Estimated by a model fitted to DFT

Formula  Method  Remark  Work per unit area to separate the interface into two free surfaces [J/m²]
IrGe₄ (101̄1) (P3₁21) covered by ErMg (110) (Pm3̄m)  ML-r²SCAN+rVV10  -  2.74
Si (111) (Fd3̄m) covered by Nb₅B₆ (010) (Cmmm)  ML-r²SCAN+rVV10  this method failed a lab check: work of separation  3.94
RbNdS₂ (0001) (R3̄m) covered by Hf₂Si (211) (I4/mcm)  ML-r²SCAN+rVV10  this method failed a lab check: work of separation  0.32
P6422 TaSi2(0001) on P-3m1 PtS2(0001)  ML-r²SCAN+rVV10  this method failed a lab check: work of separation  1.14
SrZn₂P₂ (0001) (P3̄m1) covered by CaSb₂O₆ (101̄1) (P3̄1m)  ML-r²SCAN+rVV10  -  0.99
Pbcn V2C(110) on P4/mbm Hf3Si2(110)  ML-r²SCAN+rVV10  -  4.9
I4/mmm Pt2Si(101) on Pm-3m LiTl(110)  ML-r²SCAN+rVV10  -  2.3
Pm-3m LiTl(100) on Pnma Ca2Si(001)  ML-r²SCAN+rVV10  this method failed a lab check: work of separation  1.11
WB (112) (I4₁/amd) covered by PrCd (100) (Pm3̄m)  ML-r²SCAN+rVV10  -  3.08
Mo (110) (Im3̄m) covered by ZrSi₂ (010) (Cmcm)  ML-r²SCAN+rVV10  -  5.03
Fe (100) (Im3̄m) covered by YPt₂ (111) (Fd3̄m)  ML-r²SCAN+rVV10  -  3.27
Fm-3m Rh(111) on P63/mcm Y5Si3(0001)  ML-r²SCAN+rVV10  -  4.29
Ta₂Te₃ (201̄) (C2/m) covered by Rh (111) (Fm3̄m)  ML-r²SCAN+rVV10  -  1.45
NaInS₂ (101̄4) (R3̄m) covered by Mo₂B (001) (I4/mcm)  ML-r²SCAN+rVV10  this method failed a lab check: work of separation  2.59
CdTe (110) (F4̄3m) covered by GeSe (100) (Pnma)  ML-r²SCAN+rVV10  -  0.26
Pnnm Pd2B(010) on Pmn21 Cu2ZnSiS4(010)  ML-r²SCAN+rVV10  this method failed a lab check: work of separation  1.05
AgAlSe₂ (110) (I4̄2d) covered by NbN (101̄0) (P6̄m2)  ML-r²SCAN+rVV10  this method failed a lab check: work of separation  0.57
Fd-3m LiZn(100) on Fm-3m Ir2P(110)  ML-r²SCAN+rVV10  -  2.96
Fm-3m Ca(100) on R3m MoS2(0001)  ML-r²SCAN+rVV10  this method failed a lab check: work of separation  1.36
FeRh (110) (Pm3̄m) covered by Co₂MnSn (100) (Fm3̄m)  ML-r²SCAN+rVV10  -  4.06
TmIn₃ (100) (Pm3̄m) covered by Cu₃Au (111) (Pm3̄m)  ML-r²SCAN+rVV10  -  2.38
Ba₂PCl (101̄4) (R3̄m) covered by ZrRu (100) (Pm3̄m)  ML-r²SCAN+rVV10  this method failed a lab check: work of separation  2.19
CoAsS (100) (Pca2₁) covered by ZnGeP₂ (100) (I4̄2d)  ML-r²SCAN+rVV10  -  1.19
K (111) (Im3̄m) covered by Nb₃Ge (111) (Pm3̄n)  ML-r²SCAN+rVV10  -  0.97